Estimates, from a fitted model

# ML-estimated lattice constant a [Å]; ML-estimated melting point [K]; ML-estimated maximum zone-centre phonon frequency [cm⁻¹]; ML-estimated formation energy [eV atom⁻¹]
As10S3 (R-3m, #166) 5.65, 720, 330, -0.09
Sr0.0006Ca0.98Mg0.022Mn0.992Fe0.0054C2O6 (R-3c, #167) 5.14, 1300, 1400, -2.17
Pr2Sn5Pt4 (I4mm, #107) 4.87, 1600, 190, -0.90
RbAlSe2O7 (R-3m, #166) 5.51, 1000, 940, -1.70
Fe3PBrO4 (P2_13, #198) 7.9, 1300, 950, -1.66
Yb0.63Ti0.37Zn2 (Fd-3m, #227) 7.3, 1100, 240, -0.33
GdAgTe2 (F-43m, #216) 7.3, 1400, 150, -1.04
Ba0.95Sr0.05RuO3 (R-3m) 5.85, 1700, 650, -2.06